Estimated by a model fitted to DFT

| formula | symmetry | system | method | remark | result |
|---|---|---|---|---|---|
| wurtzite AlN | P63mc | As on N's site next to S on N's site | ML-predicted HSE06 | shallow levels aren't counted | transition level for +2/+1 relative to the VBM 0.98 eV |
| zinc-blende GaAs | - | As vacancy as a nearest neighbour of the I_As substitutional defect | ML-predicted HSE06 | - | binding energy of the pair in charge state +1 1.05 eV |
| β-Si3N4 | - | 1NN complex of one Ti atom in place of a host Si atom with a single K atom replacing Si | estimated HSE06 | shallow levels aren't counted | thermodynamic charge transition level (-2/-3) from the valence band 2.71 eV |
| silicon | - | O atom occupying a Si site paired with an O interstitial | ML-predicted HSE06 | - | energy gain upon O_Si(+2) + O_i(0) → O_Si–O_i(+2) 1.03 eV |
| monoclinic ZrO2 | - | F on O's site next to interstitial Be | ML-HSE06 | - | binding energy (positive if they attract) (between neutral defects) 0.33 eV |
| AlAs | F-43m | -5 state of Li_Al + V_Al complex, zinc-blende | estimated r2SCAN | - | migration energy 1.71 eV |
| zinc-blende ZnSe | - | Cu on Zn's site next to S on Se's site | ML-HSE06 | - | association energy for Cu_Zn(0) + S_Se(0) → Cu_Zn–S_Se(0) 0.2 eV |
| monoclinic HfO2 | - | complex of the Na interstitial and a single Ca atom replacing Hf at nearest-neighbour separation | ML-estimated HSE06 | shallow levels aren't counted | +1/-1 level, VBM-referenced 0.96 eV |
| ZnTe | F-43m | F on Te's site next to La on Zn's site | estimated HSE06 | shallow levels aren't counted | position of the 0/-1 level above the VBM 2.22 eV |
| cubic BAs | F-43m | substitutional C on the As site adjacent to Sb substituting for B | ML-predicted HSE06 | - | E_B (neutral) 2.77 eV |
| α-quartz SiO2 | - | C on the O site paired with K substituting for Si | estimated HSE06 | - | binding energy of the pair in charge state -3 0.6 eV |
| rutile SnO2 | - | 1NN complex of one N atom in place of a host O atom with one Lu atom in place of a host Sn atom | ML-HSE06 | shallow levels aren't counted | energy of the +1/-1 transition below the conduction band bottom 1.39 eV |
| alpha-Al2O3 | R-3c | extra Cu atom between lattice sites paired with Br at a site normally held by O at nearest-neighbour distance | ML-predicted HSE06 | - | binding energy for E_F pinned at the conduction band's bottom 0.77 eV |
| hexagonal La2O3 | P-3m1 | complex of Cd in place of one La atom and N replacing an O atom | estimated HSE06 | - | binding energy (positive if they attract) (Cd_La(-1) + N_O(+5) → Cd_La–N_O(+4)) 2.15 eV |
| bixbyite In2O3 | - | S on O's site next to a vacancy of In | surrogate HSE06 | - | binding energy of the pair in charge state +5 6.71 eV |
| 4H-SiC | - | Na at an interstitial site and substitutional As on the C site on neighbouring sites | ML-HSE06 | - | binding energy of the 0 complex 0.06 eV |